Machine-learning estimates, not calculations

| Compound | System | Functional | Remark | Energy of the +4/+3 transition below the conduction band bottom [eV] |
|---|---|---|---|---|
| monoclinic HfO2 | Sc_Hf-Mn_i complex | ML-estimated HSE06 | shallow levels aren't counted | 4.75 |